Calculated results with some random noise added

| crystal | case | method | remark | transition level above valence band (+2/0) [eV] |
|---|---|---|---|---|
| 4H-SiC | interstitial N atom paired with an interstitial N atom | approximate hybrid DFT (HSE06) | the host may rearrange around N_i–N_i(+2) | 1.28 |